ML estimates for materials that may not exist (not first-principles results):

Task: estimate the ML-r2SCAN+rVV10 result for AgCuGa2Te2Se2 (P21/c) (remark: without LO-TO splitting).
Answer: highest phonon wavenumber at q = 0 (without LO–TO splitting) 242 cm⁻¹

Q: What does ML-HSEsol give for Sr3Mo2O9 (C2/c) (remark: without LO-TO splitting)?
A: The highest phonon wavenumber at q = 0 (without LO–TO splitting) is 902 cm⁻¹.